1. Ga2RuMnO6 in R3: ML-r2SCAN+U shifted to the HSE06 gap refractive index at 589 nm (along c) 2.65